Every entry in this file is a machine-learned estimate of what the listed functional would return, not a calculated or measured result. Some random noise has been added.

The entry for a complex of interstitial vanadium and Ni on the Ge site in zincblende SiGe (an ordered alloy) records the ML-estimated DFT-HSE06 binding energy Eb (neutral defects, energy cost of separating the pair) as 2.1 eV.
The value we adopt for the ML-estimated DFT-r2SCAN segregation energy (final minus initial energy as the dopant leaves the semiconductor interior for the best interface site) of an extra zirconium atom between lattice sites at the interface that germanium(111) forms with tungsten digermanide (remark: an idealized interface) is -2.3 eV.
System: a pair made of a bismuth-for-oxygen substitution and the nickel interstitial (Bi(O)–Ni(i)) in monoclinic Ga2O3; functional: ML-estimated DFT-HSE06; association energy (neutral defects, isolated defects minus complex): 1.9 eV.
Going by ML-estimated DFT-HSE06, the association energy for neutral pair from neutral constituents (positive means attraction) for O on As's site next to interstitial Pd in CuAu-I ordered InGaAs2 (P-4m2, an ordered alloy) should be 1.0 eV.
The predicted binding energy E_b (isolated defects minus complex) for neutral defects for interstitial S next to interstitial Ti in zinc-blende AlAs (F-43m), using ML-estimated DFT-HSE06, is 1.9 eV.
System: niobium(110) on lithium fluoride (110) (rock salt type) with oxygen at 1/3 monolayer coverage where the two meet (remark: this method failed a lab check: a work of adhesion's change between two substrates); functional: ML-estimated r2SCAN+rVV10; work of separation: 0.7 J/m2.
Result for Co on Ge's site next to Nb on Ge's site in diamond-cubic Ge (Fd-3m), ML-estimated DFT-HSE06 level, binding energy (positive if they attract) (between neutral defects): 2.29 eV.
When a complex of a substitutional N atom and a substitutional Br atom in diamond cubic Si is treated with ML-estimated DFT-HSE06, the pairing energy (positive if bound) for neutral defects is 3.1 eV.
The separation energy per unit area (after relaxation, impurity kept on the side that minimizes the energy) for platinum(001) in contact with ruthenium dioxide (100) (rutile type) across an interface containing fluorine at 10.8 atoms per nm² (remark: this method has passed no lab check, and failed one on pairs that react), according to ML-estimated r2SCAN+rVV10, is about 2.0 J/m2.
System: the lead(001)/B-ended niobium diboride (0001) (aluminium diboride type) stack with magnesium at 3/4 monolayer coverage between the layers (remark: this method has passed no lab check, and failed one on pairs that react); functional: ML-estimated r2SCAN+rVV10; relaxed adhesion energy (work per area to split the interface, minimized over which surface keeps the impurity): about 1.8 J/m2.
ML-estimated DFT-HSE06 puts the Eb (neutral pair from neutral constituents, positive if bound) for Bi on C's site next to interstitial Co in 4H-SiC (P63mc) at 0.1 eV.
Going by ML-estimated DFT-HSE06, the binding energy (positive if they attract) (between neutral defects) for the Cu-S pair (Cu_i–S_Si) in silicon-I should be about 0.48 eV.
Our ML-estimated DFT-HSE06 estimate of the binding energy (neutral pair relative to its separate neutral parts, positive if bound) for one bromine atom in place of a host S atom next to the chlorine-on-S substitution in 1L-WS2 is 1.0 eV.
The entry for interstitial oxygen at the interface between zirconium disilicide and silicon(110) (remark: an idealized interface) records the ML-estimated DFT-r2SCAN dopant segregation energy as 0.0 eV.
ML-estimated DFT-HSE06 | the Sc–As complex (Sc$_\text{Zr}$–As$_\text{O}$) in zirconium silicate (ZrSiO$_{4}$) (I4$_{1}$/amd) | binding energy E$_{b}$ for neutral defects (energy cost of separating the pair) | about 1.6 eV
